Surrogate-model predictions for known or invented materials (not simulated directly).

1. Al<sub>3</sub>MnTi<sub>2</sub> (space group R-3m, No. 166), (11-20) surface: ML-r2SCAN vacuum work function 4.31 eV
2. Sr3Ge2Si2 (space group C2/m), (101) surface: ML-r2SCAN vacuum work function 2.88 eV
3. CsF(100)/ScPO<sub>4</sub>(110) interface: ML-r2SCAN+rVV10 with HSE06 band edges valence band step from ScPO<sub>4</sub> to CsF -0.14 eV
4. SrPb3S4 (space group Cmmm): ML-r2SCAN+rVV10 predicted E<sub>g</sub> 0.99 eV
5. interface of K<sub>0.5</sub>Ag<sub>0.5</sub>NbO<sub>3</sub> with La<sub>0.5</sub>Y<sub>0.5</sub>Ga<sub>0.25</sub>Sc<sub>0.75</sub>O<sub>3</sub> on BiScO<sub>3</sub>(001): an ML model of a dielectric-dependent hybrid+SOC (remark: this method failed a lab check) conduction band step from K<sub>0.5</sub>Ag<sub>0.5</sub>NbO<sub>3</sub> to La<sub>0.5</sub>Y<sub>0.5</sub>Ga<sub>0.25</sub>Sc<sub>0.75</sub>O<sub>3</sub> 3.22 eV
6. interface of In<sub>0.3125</sub>Ga<sub>0.6875</sub>As<sub>0.9375</sub>P<sub>0.0625</sub> with InAlAs (In content 93.75%) on In<sub>0.625</sub>Al<sub>0.375</sub>As(110): ML-HSE06+SOC (remark: this method failed a lab check) valence band step from In<sub>0.9375</sub>Al<sub>0.0625</sub>As to In<sub>0.3125</sub>Ga<sub>0.6875</sub>As<sub>0.9375</sub>P<sub>0.0625</sub> -0.02 eV
7. ReNb12Ge3 (space group Pmmm), (001) surface: ML-r2SCAN surface energy per unit area 2.31 J m-2
8. Ba<sub>4</sub>Mn<sub>2</sub>O<sub>10</sub>Ti (space group P2<sub>1</sub>/m, No. 11), oxygen interstitial: ML-HSE06 (remark: further charges may be stable) donor level (0/+1) above E<sub>v</sub> 0.84 eV
9. Ba(110)/WO<sub>2</sub>(111) interface: ML-r2SCAN+rVV10 (remark: this method failed a lab check) work of separation 1.98 J m-2
10. GaZn<sub>5</sub> (space group P-62m, No. 189), neutral vacant gallium site, μ_Ga at the Ga-rich limit: ML-r2SCAN formation energy E<sub>f</sub> 0.18 eV
11. BaTi4O9 (space group Pmmn), K on Ba's site, in the growth that favours it most: ML-r2SCAN with HSE06 band edges (remark: further charges may be stable) defect formation energy at mid-gap 0.28 eV
12. NbZn<sub>3</sub>/Ge(110) metal-semiconductor junction: ML-r2SCAN interface energy per unit area 0.95 J m-2
13. MoRu<sub>7</sub> (space group P-6m2, No. 187): ML-r2SCAN α<sub>V</sub>/3 at 300 K 6.3 ppm/°C
14. CGa<sub>2</sub>N<sub>6</sub>Ta<sub>3</sub>V<sub>3</sub> (space group Cm, No. 8): ML-HSE06 ΔE<sub>f</sub> -0.93 eV atom⁻¹
15. AgAuCaLu (space group P4mm, No. 99): ML-r2SCAN Drude plasma frequency 5.48 eV
16. La<sub>2</sub>O<sub>9</sub>W<sub>2</sub> (space group Pbcn, No. 60), lanthanum-on-tungsten antisite: ML-DD-RSH-CAM (remark: further charges may be stable) acceptor level (−1/0) above E<sub>v</sub> 2.44 eV